# Approximate values from a learned model for possibly hypothetical materials

[ML-r2SCAN] TiPtGe (#62), Pt and Ge on each other's sites, charge: 0: defect formation energy E_form of a closely spaced antisite pair = 2.02 eV